calcium cobalt germanide (CaCoGe) (space group #129), (0 0 1) slab / ML-DFT-r2SCAN / specific surface energy: 0.4 J/m2
scandium hafnium copper silicide (ScHf2Cu4Si4) (space group #71), (0 0 1) slab / ML-DFT-PBEsol / specific surface energy: 1.9 J/m2
potassium rubidium iridium fluoride (KRbIr2F12) (space group #8), (1 1 -1) slab / ML-DFT-r2SCAN / specific surface energy: 0.1 J/m2
intermetallic CaLa6Y5 (space group #12), (1 3 1) slab / ML-DFT-r2SCAN / specific surface energy: 0.8 J/m2
nickel gold selenide (Ni2AuSe3) (space group #164), (01-11) slab / ML-DFT-r2SCAN / specific surface energy: 0.5 J/m2
potassium iridium selenide (KIrSe3) (space group #11), (1 0 -1) slab / ML-r2SCAN+rVV10 / specific surface energy: 0.4 J/m2
intermetallic PdPt2 (space group #139), (1 0 5) slab / ML-r2SCAN+rVV10 / specific surface energy: 2.2 J/m2
Nd8O9Te3 (space group P21/m), (401) surface / ML-DFT-r2SCAN / specific surface energy: 0.7 J/m2